## a-Si0.6Al0.3Ca0.1O1.75
ML-r²SCAN results
remark: a learned potential made the glass
ε_s: 5.61

## amorphous hafnium strontium oxynitride (Hf0.59Sr0.41O0.95N0.427)
ML-r²SCAN results
remark: a learned potential made the glass
ε_s: 16.6

## a-Se0.73Sn0.16Ge0.08Te0.03
ML-r²SCAN results
remark: a learned potential made the glass
ε_s: 11.5

## amorphous zirconium bismuth oxynitride (Zr0.79Bi0.21O1.332N0.376)
ML-r²SCAN results
remark: a learned potential made the glass
ε_s: 27.7

## Ti0.47Ag0.28Ge0.25 metallic glass
ML-r²SCAN results
remark: a learned potential made the glass
ε_s: 18.8

## amorphous Si51Al26Sr23 oxide
ML-r²SCAN results
remark: a learned potential made the glass
ε_s: 7.03

## a-Se0.41Te0.39Sb0.2
ML-r²SCAN results
remark: a learned potential made the glass
ε_s: 32.1

## glassy 63.2SiO₂–17Al₂O₃–19.9CaO (mol%)
ML-r²SCAN results
remark: a learned potential made the glass
ε_s: 6.30

## a-Nb0.64Ge0.3Al0.06O2.29
ML-r²SCAN results
remark: a learned potential made the glass
ε_s: 14.4

## a-Ti0.39K0.29Al0.25Te0.07O1.44
ML-r²SCAN results
remark: a learned potential made the glass
ε_s: 11.5

## a-Ge0.54Te0.22Se0.13Ag0.11
ML-r²SCAN results
remark: a learned potential made the glass
ε_s: 28.6

## a-Ge0.59Se0.2Te0.16In0.05
ML-r²SCAN results
remark: a learned potential made the glass
ε_s: 25.8

## a-Zr0.51Y0.49O1.75
ML-r²SCAN results
remark: a learned potential made the glass
ε_s: 21.5

## a-Ga0.52Al0.43Ge0.05O1.53
ML-r²SCAN results
remark: a learned potential made the glass
ε_s: 10.1

## amorphous Si50Ti18Mg16Al16 oxide
ML-r²SCAN results
remark: a learned potential made the glass
ε_s: 7.30

## a-Nb0.63Al0.37O2.13
ML-r²SCAN results
remark: a learned potential made the glass
ε_s: 15.8

## glassy 73.4HfO₂–20.3P₂O₅–6.3Ta₂O₅ (mol%)
ML-r²SCAN results
remark: a learned potential made the glass
ε_s: 11.5

## amorphous Ni43In32Sn13Zn12 oxide
ML-r²SCAN results
remark: a learned potential made the glass
ε_s: 14.8

## amorphous Hf83Zr9Ti8 oxide
ML-r²SCAN results
remark: a learned potential made the glass
ε_s: 20.2

## a-Zr0.88Ti0.08Bi0.04Ox
ML-r²SCAN results
remark: a learned potential made the glass
ε_s: 24.5

## a-Sn0.65Ge0.2In0.15O1.93
ML-r²SCAN results
remark: a learned potential made the glass
ε_s: 13.8

## a-Zn0.81Sn0.11Ge0.08Ox
ML-r²SCAN results
remark: a learned potential made the glass
ε_s: 12.8

## a-Ta0.46La0.26Bi0.17Zr0.11O2.02
ML-r²SCAN results
remark: a learned potential made the glass
ε_s: 22.6

## a-C0.3W0.28Si0.22N0.2 (2.854 g/cc)
ML-r²SCAN results
remark: a learned potential made the glass
ε_s: 14.9

## amorphous Al64In36 oxide
ML-r²SCAN results
remark: a learned potential made the glass
ε_s: 11.1

## a-Sb0.35Se0.33As0.25S0.07
ML-r²SCAN results
remark: a learned potential made the glass
ε_s: 25.0

## glassy 25.8B₂O₃–37.7HfO₂–36.5SiO₂ (mol%)
ML-r²SCAN results
remark: a learned potential made the glass
ε_s: 6.92

## a-S0.72N0.14Se0.14
ML-r²SCAN results
remark: a learned potential made the glass
ε_s: 5.85

## a-Hf0.83Al0.09La0.08Ox
ML-r²SCAN results
remark: a learned potential made the glass
ε_s: 18.8

## a-Se0.77Sb0.23
ML-r²SCAN results
remark: a learned potential made the glass
ε_s: 18.9

## a-Ti0.58Ta0.21Te0.14Nb0.07O2.14
ML-r²SCAN results
remark: a learned potential made the glass
ε_s: 25.6

## a-Te0.48Hf0.3Zr0.22Ox
ML-r²SCAN results
remark: a learned potential made the glass
ε_s: 17.6